Surrogate-model predictions

1. film of Ti₂O₃(11-20) (R-3c) on Cu(110) (Fm-3m): surrogate r2SCAN+rVV10 ideal work of separation 1.53 J/m^2